Estimates for ideal, clean interfaces

{"formula": "Fm-3m LaN(100) on Fm-3m BaTe(100)", "xc": "ML-estimated r²SCAN+rVV10", "work of separation [J/m²]": 0.5}
{"formula": "Ti5Se4 (100) [I4/m]/RbAu (110) [Pm-3m] interface", "xc": "ML-estimated r²SCAN+rVV10", "remark": "this method failed a lab check: work of separation", "work of separation [J/m²]": 0.61}
{"formula": "LiPd (10-10) [P-6m2]/KI (100) [Fm-3m] interface", "xc": "ML-estimated r²SCAN+rVV10", "remark": "this method failed a lab check: work of separation", "work of separation [J/m²]": 0.69}
{"formula": "Pt (111) [Fm-3m]/BeSiN2 (010) [Pna21] interface", "xc": "ML-estimated r²SCAN+rVV10", "remark": "this method failed a lab check: work of separation", "work of separation [J/m²]": 2.6}